Machine-learning estimates, not calculations

Calculations on the Si-Mn pair (Si_{Zn}–Mn_{i}) in zincite (ZnO) with ML-hybrid DFT (HSE06) yield an Eb for Fermi energy at the valence band edge (positive means attraction) of -2.35 eV.
Calculations on Hf on Mo's site next to Se on S's site in 2H-MoS2 (P63/mmc) with ML-hybrid DFT (HSE06) (remark: shallow levels aren't counted) yield a transition level ε(0/-1) measured from the VBM of 0.19 eV.
Calculations on Be on Al's site next to interstitial Fe in zinc-blende AlAs (F-43m) with ML-hybrid DFT (HSE06) (remark: shallow levels aren't counted) yield a transition level ε(0/-1) measured from the VBM of 1.55 eV.
Calculations on C on O's site next to P on O's site in wurtzite BeO (P63mc) with ML-hybrid DFT (HSE06) (remark: shallow levels aren't counted) yield a transition level ε(0/-1) measured from the VBM of 4.43 eV.
With estimated hybrid DFT (HSE06), we obtain for Ba on Si's site next to interstitial H in α-quartz SiO2 (P3221) an Eb for Ba_{Si}[0] + H_{i}[+1] → (Ba_{Si}–H_{i})[+1] (positive means attraction) of 2.24 eV.
Calculations on K at the Ti position neighboring vanadium in an interstitial position in rutile TiO2 with estimated hybrid DFT (HSE06) (remark: shallow levels aren't counted) yield a transition level ε(0/-1) measured from the VBM of 2.19 eV.
Calculations on the Ag-O pair (Ag_{Hf}–O_{i}) in monoclinic HfO2 with estimated hybrid DFT (HSE06) yield an Eb for Ag_{Hf}[-1] + O_{i}[0] → (Ag_{Hf}–O_{i})[-1] (positive means attraction) of 1.11 eV.
With estimated hybrid DFT (HSE06), we obtain for the P-Sr pair (P_{Zr}–Sr_{Hf}) in HfZrO4 (Pc, #7) (an ordered alloy) an Eb for Fermi energy at mid-gap (positive means attraction) of 1.08 eV.
With ML-estimated hybrid DFT (HSE06), we obtain for the B-Mg pair (B_{C}–Mg_{Si}) in 4H-SiC (remark: shallow levels aren't counted) a transition level ε(+2/+1) measured from the VBM of 0.11 eV.
Calculations on the B-K pair (B_{Al}–K_{i}) in wurtzite AlN (P63mc, #186) with ML-estimated hybrid DFT (HSE06) yield an Eb for B_{Al}[0] + K_{i}[+1] → (B_{Al}–K_{i})[+1] (positive means attraction) of 0.49 eV.
With ML-predicted hybrid DFT (HSE06), we obtain for the Li-F pair (Li_{Al}–F_{i}) in α-Al2O3 an Eb for Li_{Al}[0] + F_{i}[0] → (Li_{Al}–F_{i})[0] (positive means attraction) of 1.59 eV.
With ML-estimated hybrid DFT (HSE06), we obtain for migration of the vanadium interstitial in bixbyite Y2O3 (triply positive) a migration barrier of 2.03 eV.
Calculations on Fe on Ga's site next to Mo on Ga's site in beta-Ga2O3 (C2/m) with ML-estimated hybrid DFT (HSE06) yield an Eb for Fe_{Ga}[0] + Mo_{Ga}[+1] → (Fe_{Ga}–Mo_{Ga})[+1] (positive means attraction) of 0.01 eV.
With ML-DFT (r2SCAN), we obtain for Ru migration by the interstitial mechanism in BN (F-43m) (zinc-blende, charge 0) a migration barrier of 1.85 eV.
Calculations on Sn-vacancy-assisted migration of Sn-site Mn in rutile SnO2 (singly negative) with estimated DFT (r2SCAN) yield a migration barrier of 3.26 eV.
With ML-hybrid DFT (HSE06), we obtain for the Se-F pair (Se_{O}–F_{i}) in bixbyite In2O3 (Ia-3, #206) an Eb for Se_{O}[0] + F_{i}[-1] → (Se_{O}–F_{i})[-1] (positive means attraction) of 0.23 eV.
With estimated hybrid DFT (HSE06), we obtain for the Mn-N pair (Mn_{Ge}–N_{i}) in diamond-cubic Ge (Fd-3m, #227) an Eb for neutral defects (positive means attraction) of 1.23 eV.
With surrogate hybrid DFT (HSE06), we obtain for Ti on Ga's site next to interstitial Li in zinc-blende GaAs (F-43m) an Eb for Ti_{Ga}[0] + Li_{i}[+1] → (Ti_{Ga}–Li_{i})[+1] (positive means attraction) of 0.05 eV.
Calculations on Te on O's site next to W on Sc's site in cubic Sc2O3 (Ia-3) with ML-predicted hybrid DFT (HSE06) (remark: shallow levels aren't counted) yield a transition level ε(+2/+1) measured from the VBM of 3.04 eV.
With estimated hybrid DFT (HSE06), we obtain for the Be-K pair (Be_{C}–K_{C}) in diamond (C) (remark: shallow levels aren't counted) a transition level ε(-2/-3) measured from the VBM of 4.31 eV.
With ML-predicted hybrid DFT (HSE06), we obtain for the Br-In pair (Br_{Te}–In_{Cd}) in zinc-blende CdTe (F-43m, #216) an Eb for Br_{Te}[+1] + In_{Cd}[+1] + 2 e⁻ → (Br_{Te}–In_{Cd})[0] (positive means attraction) of 0.06 eV.
Calculations on interstitial Cl next to interstitial F in wurtzite GaN (P63mc) with surrogate hybrid DFT (HSE06) (remark: shallow levels aren't counted) yield a transition level ε(-1/-2) measured from the VBM of 3.03 eV.
With surrogate DFT (r2SCAN), we obtain for migration of the Ti interstitial in β-Si3N4 (singly positive) a migration barrier of 0.94 eV.
Calculations on the Ga-Zr pair (Ga_{Hf}–Zr_{Hf}) in zircon-type HfSiO4 with ML-hybrid DFT (HSE06) yield an Eb for Fermi energy at mid-gap (positive means attraction) of 0.03 eV.